Throughout this document, values are a machine-learned model's estimates of what the named functional would produce, not calculations or measurements. Some random noise has been added.

Note on a defect pair in 1L-MoTe2 with Se occupying one Mo site next to a single Co adatom: neutral-pair binding energy with ML-estimated hybrid DFT (HSE06) is 2.38 eV.
Using ML-estimated hybrid DFT (HSE06), we find that the binding energy (positive if they attract) (between neutral defects) for a Va_O-Ba_Hf pair in hafnon (HfSiO4) is 7.5 eV.
As for a single F atom replacing S paired with a single H adatom at nearest-neighbour distance in 1L-MoS2, the pair binding energy (neutral charge states, negative if unbound) with ML-estimated hybrid DFT (HSE06) comes out at 1.1 eV.
Note on the (Cl_O + Se_O) complex in ceria (cerium(IV) oxide) (#225): binding energy (positive if they attract) (between neutral defects) with ML-estimated hybrid DFT (HSE06) is 0.0 eV.
Estimated E$_{bind}$ (neutral defects, positive means attraction) for the scandium-copper pair (Sc$_{i}$–Cu$_{i}$) in HfO$_2$ (hafnium oxide) (Pca2$_1$) (ML-estimated hybrid DFT (HSE06)): -0.1 eV.
If ML-estimated hybrid DFT (HSE06) is used for the (Cr_Si + Fe_i) complex in zinc-blende carborundum, the resulting binding energy (positive if they attract) (between neutral defects) is 2.77 eV.
At the ML-estimated hybrid DFT (HSE06) level, the binding energy (positive if they attract) (between neutral defects) for Si on Ga's site next to interstitial W in zinc-blende GaSb (F-43m) is about 0.1 eV.
